Within ML-r²SCAN+rVV10, Rh(001) on top of Mg-terminated MgB2(0001) (remark: this method failed a lab check) is found to have a work of separation W_sep of 4.46 J m-2. Sn(100) on top of CoSi2(110) was studied in ML-r²SCAN+rVV10 (remark: this method failed a lab check), where its work of separation W_sep equals 1.86 J m-2. Within ML-r²SCAN+rVV10, Ag(001) on LaB6(111) (calcium hexaboride structure) (remark: this method failed a lab check) is found to have a work of separation W_sep of 1.38 J m-2. Within ML-r²SCAN+rVV10, Cr(110) on top of RuB2(110) (remark: this method failed a lab check) is found to have a work of separation W_sep of 4.64 J m-2. Within ML-r²SCAN+rVV10, Cd(0001) on top of tetragonal zirconia-structured ZrO2(101) (remark: this method failed a lab check) is found to have a work of separation W_sep of 0.51 J m-2. Within ML-r²SCAN+rVV10, Al(001) on top of Sc2Si2O7(110) (remark: this method failed a lab check) is found to have a work of separation W_sep of 0.67 J m-2. Within ML-r²SCAN+rVV10, K(110) on top of quartz-structured SiO2(0001) (remark: this method failed a lab check) is found to have a work of separation W_sep of 0.19 J m-2. Within ML-r²SCAN+rVV10, Zn(0001) on top of AlF3(11−20) (remark: this method failed a lab check) is found to have a work of separation W_sep of 0.22 J m-2.